Compound, Symmetry, Method, Remark, Estimated band gap [eV]
Bi1 Dy1 Rh1, "Amm2, #38", ML-HSE06, 4f levels left out, 0.0
Al1 Sb1 Te1 Zn1, "Pca2₁, #29", ML-HSE06, -, 2.2
Ge1 Pt1 Se2, "R3m, #160", ML-HSE06+D3, -, 0.0
PbFCl-type samarium oxide chloride, -, ML-GW (G0W0@r2SCAN), 4f levels left out, 7.1
K2NaTaO4, R-3, ML-PBE0, -, 6.3
SrCu2O3, Imm2, ML-evGW0, -, 2.2
Gd7 La1 Lu8 O32, "Cm, #8", ML-HSE06, -, 5.5
In1 S3 Y1, "P2₁/m, #11", ML-HSE06, -, 3.0
Ba2 Hg1 Sr1 Te4, "P2/m, #10", ML-HSE06, -, 1.2
Ba1 Cu1 O7 Te2, "Ama2, #40", ML-HSE06, -, 3.1
Ge5 O17 Si4 Sr4, "P3̄, #147", ML-DD-r2SCANH with spin-orbit coupling, -, 5.5
Gd1 In1 S6 Sr3, "R3̄c, #167", ML-HSE06, -, 3.3
Br6 Cs2 Li1 Pu1, "Fm3̄m, #225", ML-HSE06, -, 3.5
C₁₃H₁₄N₃O₄P, "C2, #5", ML-HSE06, -, 4.1
BiGaTeO6, P321, ML-HSE06, -, 3.6
Br6 Li1 Pa1, "C2, #5", ML-HSE06+D3, -, 3.4
Au1 S2 Sc1, "R3̄m, #166", ML-HSE06, -, 2.2
Zn2Mo3O8, C2/m, ML-HSE06, -, 1.9
calcium scandium silicate garnet, -, ML-HSE06, -, 6.3
Al3 Br12 Cs2 Tl1, "R3̄m, #166", ML-HSE06, -, 5.0
Lu2Si3O3N4, P-421m, ML-HSE06, -, 4.3
B4H24C2N15, C2, ML-HSE06, -, 4.8
I6 Li1 Na2 Sc1, "P6₃mc, #186", ML-HSE06, -, 3.4
Gd4 Li1 Ti4, "Pnma, #62", ML-HSE06, -, 0.0